Predictions of a model fitted to DFT for possibly hypothetical materials (not first-principles results):

AgSn15Te16 (space group Im-3m) | ML-r²SCAN+rVV10 | E_f: -0.3 eV per atom